ML-r2SCAN gives Ti7Mg6 [#166] a product of resistivity and electron mean free path along the least favourable axis of 35.3 ×10⁻¹⁶ Ω m².
ML-r2SCAN gives V3Al2Ni3 [Pmmm] a product of resistivity and electron mean free path along the least favourable axis of 22.1 ×10⁻¹⁶ Ω m².
ML-r2SCAN+U predicts that CuPtFe2Se6 [#65] has a product of resistivity and electron mean free path along the least favourable axis of 75 ×10⁻¹⁶ Ω m².
ML-r2SCAN+rVV10 predicts that CoNbTe5 [#63] has a product of resistivity and electron mean free path along the least favourable axis of 81 ×10⁻¹⁶ Ω m².
ML-r2SCAN gives Tm2Nb9Ag3Te5Se9 [#156] a product of resistivity and electron mean free path along the least favourable axis of 289 ×10⁻¹⁶ Ω m².
ML-r2SCAN gives Y9Mg5Pt4 [#129] a product of resistivity and electron mean free path along the least favourable axis of 39.1 ×10⁻¹⁶ Ω m².
ML-r2SCAN gives Sc4MgIn3 [I4/mmm] a product of resistivity and electron mean free path along the least favourable axis of 29.8 ×10⁻¹⁶ Ω m².
ML-r2SCAN+rVV10 predicts that TiCoTe4 [#12] has a product of resistivity and electron mean free path along the least favourable axis of 106 ×10⁻¹⁶ Ω m².
ML-r2SCAN predicts that CrB-type PrNi has a product of resistivity and electron mean free path along the least favourable axis of 17.9 ×10⁻¹⁶ Ω m².
ML-r2SCAN predicts that Ti2IrIn [#139] has a product of resistivity and electron mean free path along the least favourable axis of 24.1 ×10⁻¹⁶ Ω m².
ML-r2SCAN predicts that AlTaFe2 [#38] has a product of resistivity and electron mean free path along the least favourable axis of 45.7 ×10⁻¹⁶ Ω m².
ML-r2SCAN gives SrScIn2 [#123] a product of resistivity and electron mean free path along the least favourable axis of 23.3 ×10⁻¹⁶ Ω m².
ML-r2SCAN gives BaCaPt8B2 [P6/mmm] a product of resistivity and electron mean free path along the least favourable axis of 24.7 ×10⁻¹⁶ Ω m².
ML-r2SCAN predicts that BaYPd2Si2 [#164] has a product of resistivity and electron mean free path along the least favourable axis of 70 ×10⁻¹⁶ Ω m².
ML-r2SCAN gives Ag2Bi [#12] a product of resistivity and electron mean free path along the least favourable axis of 18.5 ×10⁻¹⁶ Ω m².
ML-r2SCAN gives CaBaNi4Sn2 [#187] a product of resistivity and electron mean free path along the least favourable axis of 87 ×10⁻¹⁶ Ω m².